| Crystal | Method | Remark | Total dielectric constant (electronic + ionic) |
|---|---|---|---|
| amorphous tin zinc germanium oxide (Sn₀.₇Zn₀.₁₈Ge₀.₁₂O₁.₈₂) | ML-r2SCAN | a learned potential made the glass | 14.1 |
| amorphous Se-Al-In-Ge (37 at.% Al, 16 at.% In and 8 at.% Ge, balance Se) | ML-r2SCAN | a learned potential made the glass | 14.7 |
| amorphous hafnium strontium niobium oxide (Hf₀.₄₄Sr₀.₃₂Nb₀.₂₄O₁.₈) | ML-r2SCAN | a learned potential made the glass | 16.6 |
| amorphous Hf-Ti-Ba-O (cation ratio Hf:Ti:Ba = 90:8:2) | ML-r2SCAN | a learned potential made the glass | 19.4 |
| amorphous silicon aluminum gallium oxide (Si₀.₆₂Al₀.₂Ga₀.₁₈O₁.₈₁) | ML-r2SCAN | a learned potential made the glass | 5.23 |
| amorphous Hf93Sc7 oxide | ML-r2SCAN | a learned potential made the glass | 19.3 |
| amorphous Al-Ti-O (cation ratio Al:Ti = 79:21) | ML-r2SCAN | a learned potential made the glass | 11.7 |
| amorphous Ta60Ge40 oxide | ML-r2SCAN | a learned potential made the glass | 12.6 |
| amorphous Te-P-As-Sb (21 at.% P, 20 at.% As and 8 at.% Sb, balance Te) | ML-r2SCAN | a learned potential made the glass | 29.2 |
| amorphous Ge32Se47Te21 | ML-r2SCAN | a learned potential made the glass | 12.1 |
| amorphous Zn76Hf24 oxide | ML-r2SCAN | a learned potential made the glass | 15.0 |
| amorphous Zr81Sn19 oxide | ML-r2SCAN | a learned potential made the glass | 21.5 |